Machine-learning estimates, not calculations

NiSb(0001)/AlF<sub>3</sub>(10-14) by ML-estimated r2SCAN+rVV10 (remark: this method failed a lab check: work of separation) -> separation work 0.8 J m-2